Ba4PdRe2O10 [Cmce] | ML-HSE06 | high-frequency dielectric constant 4.84
Cu2AgSbS4 [I-42m] | ML-r2SCAN | heat of formation -0.25 eV atom⁻¹
FeY3Se [P21/m], (100) face | ML-r2SCAN | γ_surf 0.80 J m-2
CaF2-type nickel disilicide, nickel–silicon anti-site defect pair, charge: 0 | ML-r2SCAN | total energy change on exchanging the positions of two nearby atoms 1.99 eV